* rhombohedral Al2 Ba1 Mg1 Zn4 (#166): ML-DFT (r2SCAN) absorptive part of the interband relative permittivity at 0.75 eV 48